Wherever a method is named below, the value is a machine-learned estimate of what it would give, not a calculation or measurement. Some random noise has been added.

Turning to SiGe, ordered as zinc blende (the real alloy is random) containing a vacancy on the Si sublattice and one Ca atom in place of a host Ge atom as nearest neighbours (remark: all defects neutral), the ML-estimated HSE06 defect-defect binding energy amounts to 3.2 eV.
Property: segregation energy (energy change on moving the dopant from inside the semiconductor to its most stable interface site); system: Ga substituting for Ge located at the Ge(110)/Rh boundary (remark: an idealized interface); ML-estimated r2SCAN value: -0.06 eV.
Property: work of separation after relaxation; system: W(110) on B-ended HfB2(0001) (aluminium diboride structure) with 1.4e15 atoms/cm² of C trapped beneath the film (remark: this method has passed no lab check, and failed one on pairs that react); ML-estimated r2SCAN+rVV10 value: 2.7 J/m².
Question: For substitutional Ge at the interface that Si(001) forms with amorphous In0.9P0.1O1.6 (remark: an idealized interface; a learned potential made the glass), what is the interfacial segregation energy (energy at the preferred interface site, taking the semiconductor interior as zero) in ML-estimated r2SCAN? Answer: 0.02 eV.
For Y-ended YB2(0001) (aluminium diboride structure) covered first with a sheet density of 1.2e15 Cr atoms per cm² and then with NiAl(110) (remark: not checked against measurements), the impurity-modified work of separation expected from ML-estimated r2SCAN is about 2.3 J/m².
ML-estimated r2SCAN+rVV10 predicts the work of separation after relaxation for Ru(0001) deposited over 6.4 atoms/nm² of P on Zr-ended aluminium diboride-type ZrB2(0001) (remark: this method has passed no lab check, and failed one on pairs that react) to be about 3.58 J/m².
ML-estimated HSE06 predicts the pair binding energy for one Fe atom in an interstitial position and an extra C atom between lattice sites side by side in ZnSe (F-43m) (remark: all defects neutral) to be about 4.1 eV.
Using ML-estimated HSE06, we find that the binding energy (separated minus paired, all defects neutral) for an added Zn atom on top of the layer next to an added Nb atom on top of the layer in monolayer WS2 is 1.3 eV.
ML-estimated HSE06 predicts the pairwise binding energy for bixbyite In2O3 in which the In monovacancy has captured the Pt_i defect (remark: all defects neutral) to be about 8.18 eV.
Evaluating the defect-pair binding energy (all species neutral, positive for attraction) for germanium with Mo on a host lattice site sitting right next to substitutional Se on the Ge site with ML-estimated HSE06 gives 2.3 eV.
The entry for substitutional Zn on the Si site next to the Nb interstitial in Si (Fd-3m) (remark: all defects neutral) records the ML-estimated HSE06 pair binding energy as 2.11 eV.
Checked the ML-estimated HSE06 interstitial detachment energy (cost of moving the added interstitial far from the cluster, all species neutral) for one Hf atom in an interstitial position attached to a vacancy whose nearest neighbours include four Bi in Ge and got 0.63 eV.
ML-estimated HSE06 predicts the binding energy for the Na interstitial in the first coordination shell of Ti on a host lattice site in Si (Fd-3m) (remark: all defects neutral) to be 0.8 eV.
Applied to a single As atom replacing O directly beside Na occupying one Hf site in HfO2 (P21/c), ML-estimated HSE06 gives the complex binding energy (sum of the two neutral formation energies minus that of the neutral pair) as 4.2 eV.
We report the ML-estimated HSE06 pairing energy (isolated neutral defects minus neutral pair, positive if bound) for the first-neighbour pair formed by Cu on the Ge sublattice and interstitial Sc in SiGe, ordered as zinc blende (the real alloy is random) as 2.83 eV.
Evaluating the sequential binding energy (energy with which the preformed neutral cluster holds one further neutral interstitial) for interstitial B held at a cluster of four Sb substituted next to a vacancy in Si with ML-estimated HSE06 gives 3.83 eV.
